Machine-learning estimates, not calculations

Pd (111) on top of RuAl2 (001) by surrogate r2SCAN+rVV10 (remark: this method failed a lab check: work of separation) -> work per unit area to separate the interface into two free surfaces 4.5 J/m^2
Fd-3m YNi2(110) on Pm-3m ZrRh3(111) by surrogate r2SCAN+rVV10 -> work per unit area to separate the interface into two free surfaces 4.2 J/m^2
FeAl3Si2 (100) on top of RbYS2 (10-14) by surrogate r2SCAN+rVV10 (remark: this method failed a lab check: work of separation) -> work per unit area to separate the interface into two free surfaces 0.6 J/m^2
KI (100) on top of BaWO4 (001) by surrogate r2SCAN+rVV10 -> work per unit area to separate the interface into two free surfaces 0.3 J/m^2
ZrMo2 (111) on top of ThNi2 (10-11) by surrogate r2SCAN+rVV10 -> work per unit area to separate the interface into two free surfaces 4.1 J/m^2
YB2 (10-11) on top of PdCoO2 (01-12) by surrogate r2SCAN+rVV10 -> work per unit area to separate the interface into two free surfaces 2.9 J/m^2
LaZn (110) on top of V2AlC (0001) by surrogate r2SCAN+rVV10 -> work per unit area to separate the interface into two free surfaces 3.1 J/m^2
Fm-3m PrH2(111) on Fm-3m Pd(100) by surrogate r2SCAN+rVV10 -> work per unit area to separate the interface into two free surfaces 3.3 J/m^2